# Machine-learning estimates for possibly hypothetical materials

When interstitial silver (Ag$_{i}$) diffusion in AgAlS$_2$ (space group I-42d, #122) (ion charge: 1, path: the easiest) is calculated with ML-r²SCAN on a learned potential's paths, the diffusion energy barrier is 0.06 eV.